Surrogate-model predictions

tetragonal Hf₃Ge(110) covered by bcc Ta(110); ML-estimated r²SCAN+rVV10; work of separation per unit area 4.4 J/m²
Au(111)/Y₂Si₂O₇(111) interface; ML-estimated r²SCAN+rVV10 (remark: this method failed a lab check: a work of adhesion's change between two substrates); interface separation energy 0.6 J/m²
Cmcm ScGe(010) on P4mm BaTiO3(110); ML-estimated r²SCAN+rVV10 (remark: this method failed a lab check: work of separation); work of separation per unit area 1.5 J/m²
Cmcm ScGe2(021) on C2/m TaSb2(001); ML-estimated r²SCAN+rVV10; work of separation per unit area 2.4 J/m²
fluorite CaF₂(110) covered by tetragonal MnGa(001); ML-estimated r²SCAN+rVV10 (remark: this method failed a lab check: work of separation); work of separation per unit area 0.7 J/m²
orthorhombic SiS₂(010) covered by tetragonal BaO₂(001); ML-estimated r²SCAN+rVV10; work of separation per unit area 0.3 J/m²
Pm-3m TiRu(100) on P63/mmc BN(0001); ML-estimated r²SCAN+rVV10 (remark: this method failed a lab check: work of separation); work of separation per unit area 1.3 J/m²
Fm-3m Ag(110) on P4/nmm InBi(102); ML-estimated r²SCAN+rVV10; work of separation per unit area 1.3 J/m²